Crystal & Theory & Remark & Work per unit area to separate the interface into two free surfaces [J m-2] \\
\hline
Ta$_{4}$AlC$_{3}$ (0001) [P6$_{3}$/mmc] on Sr$_{4}$As$_{2}$O (101) [I4/mmm] & ML-r2SCAN+rVV10 & this method failed a lab check & 1.5 \\